Estimates, from a fitted model

Columns: ML-estimated ΔH_f [eV/atom]; ML-estimated thermal conductivity [W/(cm K)]
HgLiN, -0.02 0.055
MgH₂Br₂O, -1.49 0.0145
Ge₃O₆P₄I₆, -0.96 0.0188
monoclinic BeMoO₄ (beryllium molybdate) (C2/m, no. 12), -2.32 0.0357
PtH₂SO₅, -1.11 0.0340
Zn₂C₃, 0.31 0.073
In16Se7, -0.31 0.061
ScMo₂, -0.06 0.362
AlBr5, -0.94 0.0072
Ba2HgO3, -2.17 0.0134
Pd₁₃Au₄₁, -0.07 1.91
Al₄Re, -0.29 0.092
Nd₃Ag₃Pb₂F₁₆, -3.02 0.0078
Y₂Ga, -0.56 0.052
Zn₄CoAs₂Se₂S₈, -0.55 0.0162
ErH3, -0.62 0.067
Li6Pb2O7, -1.71 0.0347
Fe₂.₄₁Al₀.₀₇In₀.₂₈O₄, -1.75 0.064
BaLi9As3SO16, -2.23 0.0187
ScBr₃ (scandium tribromide), -1.99 0.0170
AlP₀.₄Sb₀.₆, -0.45 0.161
Ga21Se8, -0.34 0.151
Zr₂V, -0.04 0.119
LuO3Ga (Pnma), -3.09 0.062
Rb4HgBr6, -1.64 0.00450
RbPrCuS₃, -1.55 0.0102
Mo₂Ge₂Tb, -0.49 0.128
RbMnO₃, -1.83 0.0223
SrS1.3167Se0.0133, -2.07 0.0144
Li₂SiF₆ (lithium fluorosilicate), -3.43 0.0392
K₂Mn₂O₇, -1.51 0.0170
SrSi₃Sb₂Se₁₀, -0.65 0.0069